Rough figures, taken from calculations and perturbed at random.

Using approximate HSE06 hybrid DFT, we find that the binding energy Eb (neutral pair from neutral constituents, isolated defects minus complex) for a boron–germanium defect pair (B_Ga–Ge_Ga) in gallium(III) nitride (GaN) is about 0.2 eV.
For a selenium–chlorine defect pair (Se_Si–Clᵢ) in silicon (Si), the binding energy Eb (neutral pair from neutral constituents, isolated defects minus complex) at the approximate HSE06 hybrid DFT level of theory is about 1.25 eV.
Turning to an aluminum–aluminum defect pair (Al_Si–Al_Si) in zircon-type ZrSiO₄, the approximate HSE06 hybrid DFT binding energy Eb (neutral pair from neutral constituents, isolated defects minus complex) amounts to 1.1 eV.
In the case of a germanium–silicon defect pair (Ge_Ga–Si_Ga) in beta-gallium(III) oxide, the binding energy Eb (neutral pair from neutral constituents, isolated defects minus complex) from approximate HSE06 hybrid DFT is about -0.52 eV.
For a carbon–magnesium defect pair (C_Al–Mg_Al) in alpha-aluminum oxide (R3̄c, no. 167), the binding energy Eb (neutral pair from neutral constituents, isolated defects minus complex) expected from approximate HSE06 hybrid DFT is about 4.6 eV.
System: Lu on Hf's site next to Mg on Hf's site in monoclinic HfO2 (P21/c) (remark: the host may rearrange around Lu_Hf–Mg_Hf(0)); functional: approximate HSE06 hybrid DFT; binding energy Eb (neutral pair from neutral constituents, isolated defects minus complex): about 0.17 eV.
For a hafnium–hafnium defect pair (Hf_In–Hf_In) in bixbyite indium(III) oxide (Ia3̄, no. 206), we find the approximate HSE06 hybrid DFT binding energy Eb (neutral pair from neutral constituents, isolated defects minus complex) to be -0.50 eV.
At the approximate HSE06 hybrid DFT level, the binding energy Eb (neutral pair from neutral constituents, isolated defects minus complex) for F on O's site next to La on Zr's site in HfZrO4 (Pc, an ordered alloy) is 5.14 eV.
We consider a hafnium–oxygen defect pair (Hf_Si–Oᵢ) in β-silicon nitride (P6₃/m, no. 176), for which the approximate HSE06 hybrid DFT binding energy Eb (neutral pair from neutral constituents, isolated defects minus complex) is about 0.98 eV.
Q: What is the approximate HSE06 hybrid DFT binding energy Eb (neutral pair from neutral constituents, isolated defects minus complex) for a magnesium–yttrium defect pair (Mg_Ti–Y_Ti) in anatase titania (I4₁/amd, no. 141) (remark: the host may rearrange around Mg_Ti–Y_Ti(0))? A: about 0.67 eV.
Based on approximate HSE06 hybrid DFT, the binding energy Eb (neutral pair from neutral constituents, isolated defects minus complex) for Ga on Al's site next to Mg on Al's site in wurtzite AlN (P63mc) is estimated at -0.27 eV.
The approximate HSE06 hybrid DFT data give the binding energy Eb (neutral pair from neutral constituents, isolated defects minus complex) for a vacancy–hydrogen defect pair (V_Ga–Hᵢ) in IGZO (InGaZnO₄) (P2/m, no. 10, ordered alloy) (remark: the host may rearrange around v_Ga–H_i(0); the host may rearrange around v_Ga(0); v_Ga can rearrange into a lower defect) as 3.6 eV.
For the binding energy Eb (neutral pair from neutral constituents, isolated defects minus complex) for an oxygen–hydrogen defect pair (O_C–Hᵢ) in zinc-blende silicon carbide, the approximate HSE06 hybrid DFT value is about 2.22 eV.
The approximate HSE06 hybrid DFT functional places the binding energy Eb (neutral pair from neutral constituents, isolated defects minus complex) for a carbon–phosphorus defect pair (C_Si–P_Si) in zinc-blende silicon carbide at about -0.17 eV.
The predicted binding energy Eb (neutral pair from neutral constituents, isolated defects minus complex) for F on O's site next to Hf on Zr's site in monoclinic ZrO2 (P21/c), using approximate HSE06 hybrid DFT, is about 0.0 eV.
Within approximate HSE06 hybrid DFT, the binding energy Eb (neutral pair from neutral constituents, isolated defects minus complex) for O on N's site next to interstitial H in BN (F-43m) comes to about 3.4 eV.
The approximate HSE06 hybrid DFT number for the binding energy Eb (neutral pair from neutral constituents, isolated defects minus complex) of a scandium–vacancy defect pair (Sc_Hf–V_O) in polar orthorhombic hafnia (Pca2₁, no. 29) is about 3.54 eV.
With exchange and correlation described by approximate HSE06 hybrid DFT, the binding energy Eb (neutral pair from neutral constituents, isolated defects minus complex) for a calcium–vacancy defect pair (Ca_Ga–V_N) in gallium(III) nitride (GaN) is 3.73 eV.
